Neural-network predictions for materials that may not exist

compound, space group, method, largest principal value of ωp [eV]
Al4Fe3Mn, "P4/mmm, tetragonal", ML-r2SCAN, 3.49
NpRuO4, "I-4, tetragonal", ML-r²SCAN+U, 0.69
Ni20Zr35La3Ge6, "P4/mmm, tetragonal", ML-r2SCAN, 2.85
AlZnAu2, "P4/mmm, tetragonal", ML-r2SCAN, 8.38
Ba14CrGaCo2Au6, Cm, ML-r2SCAN, 1.40
MgCo4Al8, I4/mmm, ML-r2SCAN, 4.06
Ir2SrGe2, "I4/mmm, tetragonal", ML-r2SCAN, 4.92
BaRh2GeAs, I4mm, ML-r2SCAN, 3.83